{"compound": "Ir2 La1 Mg9", "space_group": "No. 141", "method": "ML-r2SCAN", "cohesive energy with spin-orbit coupling [eV/atom]": 2.87}
{"compound": "Ag2Sn", "space_group": "I4/mmm", "method": "ML-r2SCAN", "cohesive energy with spin-orbit coupling [eV/atom]": 2.84}
{"compound": "Ir5 Mo2 Rh1", "space_group": "No. 38", "method": "ML-r2SCAN", "cohesive energy with spin-orbit coupling [eV/atom]": 6.45}
{"compound": "Ag12Si5", "space_group": "P4/n", "method": "ML-r2SCAN", "cohesive energy with spin-orbit coupling [eV/atom]": 3.31}